Output of a DFT surrogate for possibly hypothetical materials.

crystal; symmetry; case; method; IP [eV]
VSe(CdSe4); P4/n, #85; (001) surface; ML-r2SCAN+U+rVV10; 5.31
Y2Sb2TeSe5; P-1, #2; (001) surface; ML-r2SCAN+rVV10; 5.73